# Values estimated by a neural network for real and hypothetical materials (not first-principles results)

We ran ML-r2SCAN+U on the barium cobalt titanium oxide Ba2CoTiO6 (C2/m, #12) and found that its conduction-band effective mass is 13 m0.
When the magnesium chromium oxide MgCrO3 (P-1, #2) is calculated with ML-r2SCAN+U, the conduction-band effective mass is 5 m0.
We ran ML-DFT-r2SCAN on La3Sm3Ta8SnO30 (Pm) and found that its conduction-band effective mass is 1.4 m0.
When Cs2SmYS4 (Pmma) is calculated with ML-r2SCAN+rVV10, without spin-orbit coupling, over all directions, the conduction-band effective mass is 0.5 m0.